tetragonal ordered Mg0.5Cd0.5SnAs2 (I-4, tetragonal), Bi substitutional on Cd (Bi_Cd), at the allowed chemical potentials that minimize its formation energy
functional: ML-r²SCAN+rVV10 with HSE06 band edges
remark: further charges may be stable
midgap formation energy: 0.74 eV

trigonal Mg2O3Zn (P-3m1, trigonal), Al substitutional on Zn (Al_Zn), at the allowed chemical potentials that minimize its formation energy
functional: ML-r²SCAN with HSE06 band edges
remark: further charges may be stable
midgap formation energy: -0.34 eV

tetragonal Ba2ClN (I41/amd, tetragonal), Gd substitutional on Ba (Gd_Ba), at the allowed chemical potentials that minimize its formation energy
functional: ML-r²SCAN with HSE06 band edges
remark: further charges may be stable
midgap formation energy: -0.22 eV

AgCuHgSiSe4 (I-4), Cr on Si's site
functional: an ML model of the study of a defect (r²SCAN, against HSE06's band edges)
remark: further charges may be stable
E_f(defect) at EF = (EV + EC)/2 for the most favorable chemical potentials: 1.20 eV

orthorhombic NbO6Ta2Y (Immm, orthorhombic), Mo substitutional on Nb (Mo_Nb)
functional: an ML model of the study of a defect (r²SCAN, against HSE06's band edges, with one trapped carrier's self-interaction removed)
remark: further charges may be stable
E_f(defect) at EF = (EV + EC)/2 for the most favorable chemical potentials: 0.50 eV

tetragonal Al3As2FrSe2 (P-4m2, tetragonal), As vacancy defect (Vac_As), at the allowed chemical potentials that minimize its formation energy
functional: ML-r²SCAN with HSE06 band edges
remark: further charges may be stable
midgap formation energy: 2.78 eV

LiZn(CO3)(OH) (Pmn21), O vacancy, in the growth that favours it most
functional: ML-r²SCAN with HSE06 band edges
remark: further charges may be stable
midgap formation energy: 2.23 eV

CdSnAsP (I212121), As vacancy, in the growth that favours it most
functional: ML-r²SCAN+rVV10 with HSE06 band edges
remark: further charges may be stable
midgap formation energy: 1.42 eV

monoclinic Al2Mg3N4 (C2/c, monoclinic), interstitial H (H_i)
functional: an ML model of the study of a defect (r²SCAN, against HSE06's band edges)
remark: further charges may be stable
E_f(defect) at EF = (EV + EC)/2 for the most favorable chemical potentials: 1.10 eV

Al7TlN8 (Cm), N on Al's site, in the growth that favours it most
functional: ML-r²SCAN with HSE06 band edges
remark: further charges may be stable
midgap formation energy: 7.88 eV

CuSbTeSe (Pnma), F on Te's site
functional: an ML model of the study of a defect (r²SCAN, against HSE06's band edges)
remark: further charges may be stable
E_f(defect) at EF = (EV + EC)/2 for the most favorable chemical potentials: 1.38 eV

tetragonal FeNaS2 (P-4c2, tetragonal), Fe-on-Na antisite defect (Fe_Na), at the allowed chemical potentials that minimize its formation energy
functional: ML-r²SCAN+rVV10 with HSE06 band edges
remark: further charges may be stable
midgap formation energy: 0.95 eV